# Values estimated by a neural network for materials that may not exist

* ordered AlSi<sub>3</sub>As<sub>4.5</sub>P<sub>0.5</sub> in P2<sub>1</sub>/m, (001) surface plane, from the bulk band edges: ML-DFT-r2SCAN ionization energy 5.29 eV
* Ba4P2O in I4/mmm, (001) surface, from the bulk band edges: ML-DFT-HSE06 ionization energy 3.27 eV
* Ca<sub>2</sub>InGaS<sub>5</sub> (calcium indium gallium sulfide) in Cmc2<sub>1</sub>, (010) surface plane, from the bulk band edges: ML-r²SCAN+rVV10 ionization energy 6.79 eV
* Sr<sub>6</sub>LaMn(AlO<sub>3</sub>)<sub>6</sub> in P-1, (3-10) surface plane, from the bulk band edges: ML-r²SCAN+U ionization energy 4.71 eV